Calculated results with some random noise added

When S diffusing interstitially in rhombohedral lanthanum aluminate (charge state -2) is calculated with approximate HSE06, the Em (3D) is 2.1 eV.
We ran approximate r2SCAN on Mo migration by the interstitial mechanism in SiC (P63mc) (4H, charge +1, unpaired electrons: 1) and found that its energy barrier for migration within the (0 0 1) plane is 3.52 eV.
When Ni diffusing interstitially in diamond-cubic carbon (charge state 0) is calculated with approximate r2SCAN, the Em (3D) is 0.46 eV.
When Ru diffusing interstitially in monoclinic zirconia (charge state +4, unpaired electrons: 2) is calculated with approximate r2SCAN, the migration energy (Em) parallel to [1 0 1] is 2.73 eV.
We ran approximate HSE06 on diffusion of P-site As via P vacancies in InP (indium phosphide) (charge state -1) and found that its Em (3D) is 2.08 eV.
We ran approximate r2SCAN on Sb diffusing interstitially in β-gallium oxide (charge state +3) and found that its migration energy (Em) parallel to [0 1 0] is 1.33 eV.
We ran approximate HSE06 on As diffusing interstitially in ordered ferroelectric HZO (charge state +5) and found that its migration energy (Em) parallel to [1 0 0] is 2.94 eV.
When Mn diffusing interstitially in AlN (aluminum nitride) (charge state +1) is calculated with approximate HSE06 (remark: The lowest form's or the saddle's largest moves, in the smaller cell and then in HSE06, add up to over 0.8 Å, so HSE06's value is less sure; At the highest saddle the closed shell isn't the lowest electronic state; If the spin changes on the way, to 4 unpaired electrons, the barrier in r2SCAN could be as low as 0.92 eV; If the spin changes on the way, to 4 unpaired electrons, the barrier in HSE06 could be as low as 0.72 eV; If the spin changes on the way, to 2 unpaired electrons, the barrier in r2SCAN in the smaller cell could be as low as 1.69 eV), the energy barrier for migration within the (0 0 1) plane is 3.01 eV.